Estimated by a model fitted to DFT

Q: What does estimated r2SCAN+rVV10 give for a NbAs(001)/ScPt(110) junction?
A: The work of separation per unit area is 3.3 J m-2.

Task: estimate the estimated r2SCAN+rVV10 result for a Hf2Ge(211)/Mn2Au(001) junction.
Answer: work of separation per unit area 3.2 J m-2

Task: estimate the estimated r2SCAN+rVV10 result for Na(110) on top of rutile-type GeO2(110) (remark: this method failed a lab check: a work of adhesion's change between two substrates).
Answer: interface separation energy 1.5 J m-2

Task: estimate the estimated r2SCAN+rVV10 result for a LaSb(100)/Fe(110) junction.
Answer: work of separation per unit area 2.2 J m-2

Task: estimate the estimated r2SCAN+rVV10 result for Mo(110) on Ti-ended Ti2AlC(0001) (211 MAX structure) (remark: this method has passed no lab check, and failed one on pairs that react).
Answer: interface separation energy 5.4 J m-2

Q: What does estimated r2SCAN+rVV10 give for a CoPt(001)/V3Sn(100) junction?
A: The work of separation per unit area is 4.6 J m-2.

Task: estimate the estimated r2SCAN+rVV10 result for a Rh(100)/RbSmO2(10-14) junction (remark: this method failed a lab check: work of separation).
Answer: work of separation per unit area 1.3 J m-2

Task: estimate the estimated r2SCAN+rVV10 result for a PtS(100)/BaSe(100) junction.
Answer: work of separation per unit area 1.2 J m-2

Task: estimate the estimated r2SCAN+rVV10 result for a ZrSi2(021)/MnAl(001) junction.
Answer: work of separation per unit area 3.2 J m-2

Q: What does estimated r2SCAN+rVV10 give for a NbIr3(100)/KPrS2(10-14) junction (remark: this method failed a lab check: work of separation)?
A: The work of separation per unit area is 1.7 J m-2.

Q: What does estimated r2SCAN+rVV10 give for C2/m Sr2Ru3O10(10-1) on Im-3m Fe(100)?
A: The work of separation per unit area is 4 J m-2.

Q: What does estimated r2SCAN+rVV10 give for Pm-3m TiTc(110) on Pm-3n Nb3Pt(110)?
A: The work of separation per unit area is 4.7 J m-2.